Surrogate-model predictions for materials that may not exist (not calculations)

amorphous Hf54Bi46 oxynitride with 39% N by ML-r²SCAN (remark: a learned potential made the glass) => static dielectric constant 27